Task: estimate the ML-RPBE result for cubic TiAg3NaS4 (110) (space group P-43m, No. 215).
Answer: DFT-RPBE adsorption energy E_ads of H 0.78 eV